Estimates, from a fitted model

# ML-estimated volume per atom [Å^3]; ML-estimated Debye temperature Θ_D [K]; ML-estimated shear modulus [GPa]
LuCAg0.04Au0.96: 16.16 257 60
Fe5BO9: 9.97 565 68
YCu0.2Ni0.8 (space group Pm-3m): 20.4 272 28.7
strontium samarium ruthenium oxide Sr2SmRuO6: 13.99 407 60
Li4H5SI4C5N: 19.07 170 5.8
CaPO4Cl: 14.39 434 30.4
AgAsO2F: 14.23 215 14.2
KCuB4O6F3: 11.42 436 28.9
NaPrMgWO6: 11.93 444 70
CuPH3O5: 9.58 427 25.1
yttrium manganese gallium silicide Y3Mn3Ga2Si: 20.0 342 53
Li2Mn2H4NF7: 10.12 420 22.1
Ca2Sc4Si4O17: 11.70 651 69
CsGdGeSe4: 31.0 159 11.9
LiGd6ZnSbS12: 21.8 270 30.1
gold indium sulfide AuInS2: 23.1 178 17.0
ReNb intermetallic: 16.05 386 136
CuH4Zr2S4N2: 15.51 307 21.5
PrGd2BrO4: 17.44 302 42.2
InWAsO: 17.88 219 36.7
gadolinium potassium magnesium selenide GdKMgSe3: 28.0 212 18.0
CeBiSe2Br2: 29.8 165 15.1
H5C0.99Br0.01N7O3: 10.07 280 6.2
Na3CuPHBrO5: 13.50 345 21.2